Estimates, from a fitted model

# ML-estimated formation enthalpy [eV/atom]; ML-estimated thermal conductivity [W m⁻¹ K⁻¹]; ML-estimated volume per atom [Å³]
Ce0.52Y0.48O1.9 = -3.8 9 13.2
Be8Ni = -0.15 70 8.3
Cs3Ir2Cl9 = -1.5 0.72 29
Cs2Ta2Cd3SeS8 = -1.1 0.71 29
Sn7Yb3 [Cmmm, no. 65] = -0.56 20 26
Lu3GaO6 = -3.5 5.1 12.8
EuBi2OF7 = -3.0 1.2 14.3
H2O3 = -0.22 2.9 9.6
osmium digermanide = -0.10 6.1 15.5
Tm6GeS11 = -2.0 1.4 21
Li3SbS4 = -1.0 3.7 21
dibarium germanate = -2.8 2.2 17.0
FeSb2F9 = -2.4 1.0 15.1
calcium fluoride hydride = -2.5 5.0 13.2
CsBBr4 = -1.2 0.56 35
K2CoSnTe4 = -0.63 0.70 33
Ce5Sb3 [P6_3/mcm, no. 193] = -1.1 1.6 31
In8I6O27 = -1.1 1.9 14.4
Ba4F6S = -3.8 1.9 21
Hf5Ru24 [I-43m, no. 217] = -0.18 19 14.9
H2MnO3 = -1.4 3.6 8.2
KBiTe3O8 = -1.3 1.0 16.9
TbGa5 = -0.40 20 19.2
ordered BiI1.5Cl1.5 = -0.67 0.50 36